Machine-learning estimates, not calculations

{"compound": "P6/mmm NbAu2(10-11) on Pm-3m NdZn(110)", "method": "estimated r²SCAN+rVV10", "work of separation [J/m²]": 2.9}
{"compound": "LaSn₃(100)/Re(0001) junction", "method": "estimated r²SCAN+rVV10", "work of separation [J/m²]": 2.9}
{"compound": "Rh(001) on anti-anatase-structured Mo₂N(101)", "method": "estimated r²SCAN+rVV10", "remark": "this method has passed no lab check, and failed one on pairs that react", "work of separation [J/m²]": 4.4}
{"compound": "Hf₅Te₄(100)/HoTl(110) junction", "method": "estimated r²SCAN+rVV10", "work of separation [J/m²]": 1.2}
{"compound": "CoAl(110) on antifluorite-structured Li₂O(111)", "method": "estimated r²SCAN+rVV10", "remark": "this method failed a lab check: a work of adhesion's change between two substrates", "work of separation [J/m²]": 0.6}
{"compound": "P42/mnm TiO2(110) on P4/mmm K2PdCl4(100)", "method": "estimated r²SCAN+rVV10", "work of separation [J/m²]": 0.2}
{"compound": "Fm-3m NaCl(110) on F-43m Li2AgSb(110)", "method": "estimated r²SCAN+rVV10", "work of separation [J/m²]": 0.4}
{"compound": "TaN(112̄0) (P6̄m2)/TiAl₃(001) junction", "method": "estimated r²SCAN+rVV10", "work of separation [J/m²]": 3.8}